crystal; symmetry; theory; hole mass [m_e]
K3NdP2S8; P21/c, monoclinic; ML-r2SCAN+rVV10; 1.9
YCo2AlO2(BO3)2; Pc, monoclinic; ML-r2SCAN+U; 13